Machine-learning estimates for possibly hypothetical materials (not calculations)

(411)-oriented Zn₂PtSc₄ surface in #139; ML-r²SCAN; surface energy σ: 1.40 J/m²
NbMoPt4 in Pmmm; ML-r²SCAN; predicted band-gap energy: 0.00 eV
(301)-oriented NiZn₄Ba₄O₉ surface in #44; ML-r²SCAN; surface energy σ: 0.90 J/m²
gadolinium scandate in #62; ML-r²SCAN; me*: 6.0 m_0
Al₆ScAs₇ in #173; ML-r²SCAN; total (electronic + ionic) dielectric constant: 11.3
MgTe (112̄0) on a SrTe (100) substrate; ML-r2SCAN+rVV10 (remark: this method failed a lab check); work of separation: 0.41 J/m²
amorphous La65Al35 oxynitride with 28% N; ML-r2SCAN+rVV10 (remark: a learned potential made the glass); gravimetric density: 5.47 g cm⁻³
LiGe₃BiMo₃O₁₇ in #1; ML-r2SCAN+rVV10; me*: 3.6 m_0
(210)-oriented ZrSc₃P₄ surface in #221; ML-r²SCAN; WF: 3.79 eV
CdCa₂I₆ in #162; ML-r2SCAN+rVV10; K0: 15.7 GPa
NdTaSi₄ in #119; ML-r²SCAN; K0: 123 GPa
Rh(111) on MgO(110) (rock salt structure); ML-r2SCAN+rVV10 with HSE06 band edges; n-type SBH: 3.37 eV
a-(La₂O₃)₀.₉₃(Nb₂O₅)₀.₀₇; ML-r²SCAN (remark: a learned potential made the glass); ε(0): 26.8
β-Al₁.₂₅Ga₀.₇₅O₃–β-Ga₂O₃ heterointerface, coherently strained to (2̄01)-oriented β-In₀.₂₅Ga₁.₇₅O₃; an ML model of a dielectric-dependent hybrid + spin-orbit coupling (remark: this method failed a lab check); ΔEc (β-Ga₂O₃ relative to β-Al₁.₂₅Ga₀.₇₅O₃): -1.01 eV
Ru (101̄0) on a SrSb₂O₆ (112̄0) substrate; ML-r2SCAN+rVV10 (remark: this method failed a lab check); work of separation: 2.48 J/m²
(101̄4)-oriented NbTiS₄ surface in #194; ML-r²SCAN; WF: 5.81 eV
Zn₄Rh₄Y₃ in #71; ML-r²SCAN; predicted band-gap energy: 0.00 eV
PtSi on GaN(10-10); ML-r²SCAN; areal energy density of the interface: 1.01 J/m²
β-Al₀.₅In₀.₂₅Ga₁.₂₅O₃–β-Al₁.₂₅In₀.₅Ga₀.₂₅O₃ heterointerface, coherently strained to (010)-oriented β-AlGaO₃; an ML model of a dielectric-dependent hybrid + spin-orbit coupling (remark: this method failed a lab check); ΔEc (β-Al₁.₂₅In₀.₅Ga₀.₂₅O₃ relative to β-Al₀.₅In₀.₂₅Ga₁.₂₅O₃): 0.13 eV
ordered In₁.₅Ga₀.₅O₃ in #148, Ge-on-Ga substitution (Ge_Ga), at the allowed chemical potentials that minimize its formation energy; ML-r2SCAN with HSE06 band edges (remark: further charges may be stable); E_form (EF at midgap): -1.39 eV
Ca₃BiN (110) covered by K₃AuO (110); ML-r2SCAN+rVV10 with HSE06 band edges; ΔEv (K₃AuO relative to Ca₃BiN): -1.82 eV
Ag2BeSnS4 in I-4, Ni on Be's site, in the growth that favours it most; ML-r2SCAN with HSE06 band edges (remark: further charges may be stable); E_form (EF at midgap): 0.31 eV
SnZn₂SiP₄ in #82, single Sn ↔ Si site swap, charge: 0; ML-r²SCAN; formation energy of a pair of neighbouring anti-site defects: 0.13 eV
Fe₃PdCa₂Ge₄ in #115; ML-r²SCAN; formation energy from the elements: -0.37 eV/atom